# Estimates from a network trained on simulations for materials that may not exist (not calculations)

ML-r²SCAN and r²SCAN+rVV10 gives Ga$_3$SbTe$_2$Se in Cm a static relative permittivity of 13.1. ML-r²SCAN+rVV10 and HSE06 predicts that Sc$_2$Zr$_8$O$_{19}$ in P$\bar{4}$m2 has a static relative permittivity of 41.4. ML-r²SCAN and r²SCAN+rVV10 gives CsNa2ICl2 in P21/m a static relative permittivity of 5.72. ML-r2SCAN predicts that La$_4$Pa$_3$TlO$_{15}$ in Amm2 has a static relative permittivity of 25.4. ML-r2SCAN gives SrAs2O6 in P-31m a static relative permittivity of 9.5. ML-r²SCAN and HSE06 predicts that Ba$_2$Ra$_2$Tl$_4$GePbSe$_{10}$ in P2$_1$ has a static relative permittivity of 20.4. ML-r²SCAN and r²SCAN+rVV10 gives BaYKSe3 in Cmcm a static relative permittivity of 12.3. ML-r²SCAN+U and HSE06 gives potassium yttrium tetrafluoride (KYF$_4$) in Cmcm a static relative permittivity of 6.6. ML-r²SCANh predicts that Sr$_2$ZrO$_4$ in I4/mmm has a static relative permittivity of 50.3. ML-HSE06 gives Mg$_2$CoN$_2$ in C2/m a static relative permittivity of 13.9. ML-r²SCAN+D4 gives BiBr3 in R-3 a static relative permittivity of 11.6. ML-r²SCAN+U and HSE06 predicts that Mn$_5$Al$_2$CoB$_2$O$_{13}$ in Pbam has a static relative permittivity of 10.4.